| Formula | Space group | Functional | Bulk resistivity times mean free path along the axis where the product is largest [×10⁻¹⁶ Ω m²] |
|---|---|---|---|
| Sr₂ZrGe₂ | Immm | ML-r2SCAN | 122 |
| YNiPdAl | P6̄2m | ML-r2SCAN | 15 |
| dizirconium silicide | I4/mcm | ML-r2SCAN | 29 |
| MoPd4Pt5 | P4/mmm | ML-r2SCAN | 17 |
| Gd2RuAuIn | P21/m | ML-r2SCAN | 35 |
| FePd₁₂Ga₃ | P4/mmm | ML-r2SCAN | 18 |
| Ca₃Li₄Ga₂ | C2/m | ML-r2SCAN | 40 |
| Cs2Ag6InSi | R-3m | ML-r2SCAN | 47 |